Calculated results with some random noise added

| crystal | symmetry | case | functional | remark | result |
|---|---|---|---|---|---|
| β-Si3N4 | - | magnesium atom occupying a silicon site paired with a silicon atom occupying a nitrogen site | approximate HSE06 | - | stabilization energy of the pair in Mg_Si(0) + Si_N(+2) + h⁺ → Mg_Si–Si_N(+3) 8.52 eV |
| monoclinic ZrO2 | - | Hf_Zr-Ta_Zr pair | approximate HSE06 | - | defect-pair binding energy for Hf_Zr(0) + Ta_Zr(0) → Hf_Zr–Ta_Zr(0) -0.04 eV |
| α-quartz SiO2 | - | Cu_i interstitial beside N substituting for O | approximate HSE06 | the host may rearrange around N_O–Cu_i(-2); the host may rearrange around Cu_i(-1) | binding energy associated with N_O(-1) + Cu_i(-1) → N_O–Cu_i(-2) 0.32 eV |
| β-Ga2O3 | C2/m | substitutional Sn on the Ga site as a nearest neighbour of the Li-on-Ga substitution | approximate HSE06 | - | charge-conserving binding energy for Li_Ga(-1) + Sn_Ga(+1) → Li_Ga–Sn_Ga(0) 0.53 eV |
| wurtzite AlN | - | O_N-Zn_Al pair | approximate HSE06 | - | binding energy with pair and constituents neutral 5.57 eV |
| diamond | - | nearest-neighbour configuration of a single B atom replacing C and an extra C atom between lattice sites | approximate HSE06 | - | binding energy at E_F = mid-gap 0.11 eV |
| CuAu-type InGaAs2 | - | Zn occupying one Ga site paired with the V_As defect at nearest-neighbour distance, an ordered alloy | approximate HSE06 | - | binding energy (positive if they attract) (Zn_Ga(-1) + v_As(+1) → Zn_Ga–v_As(0)) 0.79 eV |
| rutile SnO2 | - | nearest-neighbour configuration of substitutional Nb on the Sn site and a vacant O site | approximate HSE06 | - | binding energy (Fermi level at the valence band's top) -0.71 eV |
| monoclinic HfO2 | P21/c | nitrogen on the oxygen site next to a hydrogen atom at an interstitial site | approximate HSE06 | the host may rearrange around N_O–H_i(+6); N_O–H_i(+6) may not be converged; N_O(+5) may not be converged | energy lowering upon pairing, N_O(+5) + H_i(+1) → N_O–H_i(+6) -1.07 eV |
| 4H-SiC | - | nearest-neighbor pair of Cl at a C site and C in place of one Si atom | approximate HSE06 | C_Si–Cl_C can rearrange into a lower defect | binding energy (positive if they attract) (C_Si(0) + Cl_C(+3) → C_Si–Cl_C(+3)) 1.55 eV |
| wurtzite ZnO | - | Ag on Zn's site next to interstitial Zn | approximate HSE06 | - | complex binding energy, Ag_Zn(-1) + Zn_i(+2) → Ag_Zn–Zn_i(+1) 1.84 eV |
| HfZrO4 | Pc | F substituting for O in the first coordination shell of the Ta_Hf substitutional defect, an ordered alloy | approximate HSE06 | - | binding energy (positive if they attract) (between neutral defects) -0.1 eV |